Estimates, from a fitted model

For each compound: ML-estimated bulk modulus [GPa]; ML-estimated highest phonon frequency [cm-1]; ML-estimated formation energy [eV/atom]; ML-estimated volume per atom V₀ [Å³ per atom]; ML-estimated elastic modulus [GPa]
KCeON = 82 686 -2.10 17.3 110
Rb₃Cr₃SiO₈ = 79 856 -2.41 14.7 110
GeAl₂O₄ = 84 887 -2.82 12.3 130
HfGd₂TiO₇ = 174 799 -3.71 12.7 240
LaP₁₂Rh₄ = 162 470 -0.73 15.7 230
Ho₆CoSe₂ = 65 185 -0.95 24 90
Fe3P0.86S0.14 = 157 451 -0.33 11.7 180
Al₀.₇₃₆Cd₀.₀₆₄Co₆.₃₂W₀.₈₈ = 207 315 -0.08 11.6 260
Cs2Fe3Co3S7 = 31.9 403 -0.81 22 44
Ni₀.₅Fe₀.₅O = 162 520 -1.37 10.0 170
CaMoS₃ = 69 430 -1.40 20 90
Ba0.64La0.36FeO2.833 = 141 670 -2.57 13.0 190
Ta₉PO₂₅ = 198 1120 -3.01 12.9 170
AlAsIr = 165 370 -0.65 16.4 150
Gd2CaAl2O7 = 179 745 -3.64 11.1 260
ZnO₀.₉N₀.₁ = 138 682 -1.61 12.2 110
Co0.15Mg0.85Nb2O6 (P42/mnm) = 182 878 -2.91 11.2 220
P₂Te = 27.2 461 -0.05 25 48
CS = 4.15 1486 0.37 24 6.7
Nb₂GaPO₉ = 89 1148 -2.64 13.3 130
BaTiSiO5 = 106 1051 -3.32 13.2 160
CaFe₄Sb₁₁.₇Hg₀.₃ = 91 250 -0.18 22 120
C2InN = 114 1510 0.31 12.9 150
BaSb₆Mg₆Si = 38.8 342 -0.52 29 54
CsAlGeS₄ = 19.0 522 -1.15 28 28
CeRh₂.₈Ni₀.₂ = 167 257 -0.65 16.4 140
Mn₂S₇ = 45.7 512 -0.53 20 68
LaSe₀.₀₉S₁.₉₁ = 72 374 -2.12 23 90
Hf0.6W0.4B (Cmcm) = 268 677 -0.82 11.6 470
Nb₀.₄Mo₀.₆ (Im-3m) = 226 274 -0.13 16.4 250
BiO3Sm = 84 596 -2.49 15.7 110
In₂Ru₂O₇ = 215 714 -1.49 11.4 220